Machine-learning estimates, not calculations

We ran ML-estimated r2SCAN+rVV10 on Im-3m Mo(100) on Fm-3m NbC(100) and found that its work of separation is 5.58 J/m^2.
We ran ML-estimated r2SCAN+rVV10 on P63/mcm Y5Si3(10-10) on Immm RbO(013) (remark: this method failed a lab check: work of separation) and found that its work of separation is 0.33 J/m^2.
When hexagonal MoTe2(0001)/MgB7(001) is calculated with ML-estimated r2SCAN+rVV10, the work of separation is 0.46 J/m^2.
When HfO2(011) (Pbca)/BeSe(110) is calculated with ML-estimated r2SCAN+rVV10, the work of separation is 1.67 J/m^2.
We ran ML-estimated r2SCAN+rVV10 on LaPd3(111)/K2Te(111) (remark: this method failed a lab check: work of separation) and found that its work of separation is 0.86 J/m^2.
We ran ML-estimated r2SCAN+rVV10 on LaMg2(111)/Pt2Te3(0001) and found that its work of separation is 1.54 J/m^2.
We ran ML-estimated r2SCAN+rVV10 on LaGa2(10-12)/IrSi(011) and found that its work of separation is 2.51 J/m^2.
We ran ML-estimated r2SCAN+rVV10 on TiIr3(110)/ZnF2(110) (remark: this method failed a lab check: work of separation) and found that its work of separation is 1.39 J/m^2.
When Li2Te(110)/ThNiSn(110) is calculated with ML-estimated r2SCAN+rVV10, the work of separation is 1.12 J/m^2.
We ran ML-estimated r2SCAN+rVV10 on CoSi2(111)/WSi2(101) and found that its work of separation is 2.75 J/m^2.
When Cu(111)/ZrTe2(0001) is calculated with ML-estimated r2SCAN+rVV10, the work of separation is 1.15 J/m^2.
We ran ML-estimated r2SCAN+rVV10 on WC(10-10)/MnPd(101) and found that its work of separation is 3.24 J/m^2.
When P63/mmc Ru(10-10) on Fm-3m SrF2(111) is calculated with ML-estimated r2SCAN+rVV10 (remark: this method failed a lab check: work of separation), the work of separation is 0.7 J/m^2.
When In(101) on TiC(001) (rock salt structure) is calculated with ML-estimated r2SCAN+rVV10 (remark: this method has passed no lab check, and failed one on pairs that react), the work of separation is 1.45 J/m^2.
We ran ML-estimated r2SCAN+rVV10 on PtSi(011)/CuBS2(101) (remark: this method failed a lab check: work of separation) and found that its work of separation is 1.67 J/m^2.
When Nb2C(100)/BiCuS2(001) is calculated with ML-estimated r2SCAN+rVV10 (remark: this method failed a lab check: work of separation), the work of separation is 2.77 J/m^2.
We ran ML-estimated r2SCAN+rVV10 on LaTe(100)/CaS(100) (remark: this method failed a lab check: work of separation) and found that its work of separation is 0.45 J/m^2.
When Fm-3m Fe3Si(100) on Fm-3m CaS(100) is calculated with ML-estimated r2SCAN+rVV10 (remark: this method failed a lab check: work of separation), the work of separation is 1.19 J/m^2.
We ran ML-estimated r2SCAN+rVV10 on CoSn2(100)/NbRh3(111) and found that its work of separation is 2.82 J/m^2.
We ran ML-estimated r2SCAN+rVV10 on Nb3Se4(10-10)/Ni3Ge(110) and found that its work of separation is 2.21 J/m^2.
When a Co(0001) coating on CrB-structured NbB(111) is calculated with ML-estimated r2SCAN+rVV10 (remark: this method has passed no lab check, and failed one on pairs that react), the work of separation is 4.48 J/m^2.
When FeAs2(010)/SrS(100) is calculated with ML-estimated r2SCAN+rVV10, the work of separation is 0.37 J/m^2.
We ran ML-estimated r2SCAN+rVV10 on RuAl(110)/PdAs2(110) and found that its work of separation is 2.85 J/m^2.
We ran ML-estimated r2SCAN+rVV10 on Hf(10-11)/YOF(0001) (remark: this method failed a lab check: work of separation) and found that its work of separation is 0.93 J/m^2.
We ran ML-estimated r2SCAN+rVV10 on P-3m1 La2O2S(01-11) on Pnma Li3PO4(100) and found that its work of separation is 0.59 J/m^2.
We ran ML-estimated r2SCAN+rVV10 on Ti2Se(110)/AuSn4(110) and found that its work of separation is 2.59 J/m^2.
When Mo3Ga(100)/CuBS2(101) is calculated with ML-estimated r2SCAN+rVV10 (remark: this method failed a lab check: work of separation), the work of separation is 2.75 J/m^2.
When Gd2Ti2O7(100)/monoclinic BiVO4(010) is calculated with ML-estimated r2SCAN+rVV10, the work of separation is 1.28 J/m^2.
When Sr4As2O(001)/Tl2PtCl6(111) is calculated with ML-estimated r2SCAN+rVV10, the work of separation is 0.81 J/m^2.
We ran ML-estimated r2SCAN+rVV10 on LiCoO2(10-14)/NaCl(100) and found that its work of separation is 0.45 J/m^2.
We ran ML-estimated r2SCAN+rVV10 on Pt2Si(101)/cubic GeTe(100) (remark: this method failed a lab check: work of separation) and found that its work of separation is 1.33 J/m^2.
We ran ML-estimated r2SCAN+rVV10 on AgScO2(0001)/LaScO3(001) and found that its work of separation is 1.13 J/m^2.